Approximate values: calculated results with some random noise added.

Estimated free energy of grain boundary segregation for Ti in Ta at 900 K (approximate DFT-r2SCAN): about -0.31 eV.
Next is Se for Si in the film (site 20, with 6 Ti and 1 Si as neighbours) at a contact of amorphous Ti0.50(Si,Ge)0.50 on Si0.5Ge0.5, wide sample 9, where approximate r²SCAN (VASP, relaxed) puts the bulk-to-site segregation energy at about -2.13 eV.
With approximate DFT-HSE06, the association energy (positive means attraction) for neutral pair from neutral constituents for Si_Al–Mg_Al in aluminum nitride is 5.87 eV.
This section concerns a Ru (10-12) GB with C and S co-segregated to interstice 3 and the compressed substitutional site respectively, whose grain boundary segregation energy per defect in approximate HSE06 (Ansatz, on a learned potential's structure, mesh ang: 24) is about -1.0 eV.
